# Output of a DFT surrogate for materials that may not exist

Q: What does ML-r2SCAN with HSE06 band edges give for a Pt2Sn3 contact to AlN(10-10) (remark: this method failed a lab check)?
A: The n-type Schottky barrier is 3.00 eV.

Q: What does ML-r²SCAN give for Ta0.52Al0.26La0.22O2.02 glass (remark: a learned potential made the glass)?
A: The dielectric constant κ (static) is 17.1.

Task: estimate the ML-r²SCAN result for the (001) facet of Gd2MgNi2 in Immm, #71.
Answer: WF 2.58 eV

Task: estimate the ML-HSE result for rhodium at the oxygen position (Rh_{O}) in AlGeO2N in Cc, #9 (remark: further charges may be stable).
Answer: charge-state transition level (0/-1) referenced to the VBM 3.05 eV

Q: What does ML-r²SCAN give for a dilute solid solution of magnesium in Al in P63/mmc, #194?
A: The solution energy E_sol (elemental solute reference) is 0.32 eV.

Task: estimate the ML-r²SCAN result for Sc6C2Se3S in C2/m, #12.
Answer: modulus of rigidity (G) 79 GPa

Task: estimate the ML-r2SCAN+rVV10 result for a K(110)/K2PtS2(001) stack, fit 3 (remark: this method failed a lab check).
Answer: interface separation energy 0.38 J/m^2

Q: What does ML-r²SCAN give for Y2Ir5As2 in P4/mmm?
A: The ΔHf is -0.71 eV per atom.

Task: estimate the ML-r2SCAN with HSE06's shift result for amorphous Si85Mo15 oxide (remark: a learned potential made the glass; this method failed a lab check).
Answer: predicted optical band gap Eg from the Tauc plot 4.77 eV

Q: What does ML-GGA-PBEsol give for the (0001) facet of Ca5PtPb3 in P63/mcm, #193?
A: The WF is 2.98 eV.

Task: estimate the ML-HSE06 with spin–orbit coupling result for the Zn0.0625Mg0.9375S0.0625Se0.9375–GaAs heterointerface, (001) orientation, at the in-plane lattice constant of ZnS0.875Se0.125 (remark: this method failed a lab check).
Answer: conduction-band edge of GaAs above that of Zn0.0625Mg0.9375S0.0625Se0.9375 0.03 eV

Task: estimate the ML-HSE result for KTaW3O12 in C2, #5.
Answer: predicted E_gap 3.94 eV

Task: estimate the ML model of a dielectric-dependent hybrid with spin–orbit coupling result for the SrSn0.25Ti0.75O3–NaTaO3 heterointerface, (001) orientation, at the in-plane lattice constant of NdGaO3 (remark: this method failed a lab check).
Answer: valence-band edge of SrSn0.25Ti0.75O3 above that of NaTaO3 0.37 eV

Q: What does ML-r2SCAN with HSE06 band edges give for a vacant oxygen site (Va_{O}) in Ba3Nd3In2GeTe4O8 in P21/c, #14 (remark: further charges may be stable; 4f levels left out)?
A: The charge-state transition level (+1/0) referenced to the VBM is 0.41 eV.

Task: estimate the ML-r²SCAN result for Y2Ni4CuP3 in P-4m2, #115.
Answer: ΔHf -0.94 eV per atom

Task: estimate the ML-r2SCAN+rVV10 with HSE06 band edges result for a film of SrNb2O6(010) on CsS(011).
Answer: valence-band edge of SrNb2O6 above that of CsS -3.03 eV